Estimates for ideal, clean interfaces

[estimated r2SCAN+rVV10] P6₃/mmc Co(0001)/Pm3̄m LaPd₃(110) stack: ideal work of separation = 3.06 J m-2
[estimated r2SCAN+rVV10] Fm3̄m AgCl(100)/Pca2₁ CoAsS(010) stack: ideal work of separation = 0.91 J m-2
[estimated r2SCAN+rVV10] Pm3̄m TiRu(111)/P4₂/mnm FeGa₃(111) stack (remark: this method failed a lab check: work of separation): ideal work of separation = 4.24 J m-2
[estimated r2SCAN+rVV10] Fm3̄m Al(110)/Fm3̄m HoS(100) stack: ideal work of separation = 1.24 J m-2
[estimated r2SCAN+rVV10] R3̄c Ni₃C(011̄2)/Pm3̄m ScPt(110) stack: ideal work of separation = 3.71 J m-2
[estimated r2SCAN+rVV10] P6/mmm AlB2(0001) on P-3m1 Ni2In3(0001): ideal work of separation = 1.56 J m-2
[estimated r2SCAN+rVV10] P3̄m1 Nd₂O₃(011̄1)/P2/c ScTaO₄(010) stack: ideal work of separation = 1.37 J m-2
[estimated r2SCAN+rVV10] P4₂/mnm RuO₂(101)/Fd3̄m LaRh₂(110) stack: ideal work of separation = 3.04 J m-2
[estimated r2SCAN+rVV10] Fm-3m NiSi2(111) on Pmc21 ScAlN2(110) [wurtzite (10-10)] (remark: this method failed a lab check: work of separation): ideal work of separation = 1.84 J m-2
[estimated r2SCAN+rVV10] P3̄m1 SiTe₂(011̄1)/Pnma PtGe(001) stack: ideal work of separation = 1.14 J m-2
[estimated r2SCAN+rVV10] I4/mmm Pt₂Si(101)/Pm3̄m Ni₃Si(110) stack: ideal work of separation = 4.22 J m-2
[estimated r2SCAN+rVV10] Im3̄m Na(110)/Cmcm Zr₃AlN(001) stack: ideal work of separation = 1.09 J m-2
[estimated r2SCAN+rVV10] ruthenium diboride-type RuB₂(110)–La(111) interface (remark: this method has passed no lab check, and failed one on pairs that react): ideal work of separation = 3.06 J m-2
[estimated r2SCAN+rVV10] C2/m NbSb₂(101̄)/I4₁md NbAs(001) stack: ideal work of separation = 2.58 J m-2
[estimated r2SCAN+rVV10] R3̄ MnTiO₃(0001)/Fd3̄m C(111) stack: ideal work of separation = 1.35 J m-2
[estimated r2SCAN+rVV10] Fm3̄m YH₂(110)/P6₃/mmc Dy(101̄0) stack: ideal work of separation = 1.85 J m-2
[estimated r2SCAN+rVV10] R-3m B6P(0001) on 4H SiC(0001)A: ideal work of separation = 4.23 J m-2
[estimated r2SCAN+rVV10] I4₁/amd ThCl₄(101)/R3̄m RbDyO₂(101̄1) stack: ideal work of separation = 0.57 J m-2
[estimated r2SCAN+rVV10] I4/mcm Mo2B(211) on P4/nmm Bi2OS2(001) (remark: this method failed a lab check: work of separation): ideal work of separation = 2.32 J m-2
[estimated r2SCAN+rVV10] C2/m AlNbO₄(201̄)/Fm3̄m MgS(100) stack: ideal work of separation = 0.64 J m-2
[estimated r2SCAN+rVV10] Fm-3m ZrN(100) on P63mc BeO(11-20) (remark: this method failed a lab check: work of separation): ideal work of separation = 2.31 J m-2
[estimated r2SCAN+rVV10] P3̄m1 MgBr₂(0001)/Imma Ca₃GeO(110) stack: ideal work of separation = 0.39 J m-2
[estimated r2SCAN+rVV10] Fm3̄m Al(100)/P2₁/c XeF₄(102̄) stack (remark: this method failed a lab check: work of separation): ideal work of separation = 5.34 J m-2
[estimated r2SCAN+rVV10] P3̄m1 ZrTe₂(0001)/Fm3̄m LaH₂(111) stack: ideal work of separation = 1.7 J m-2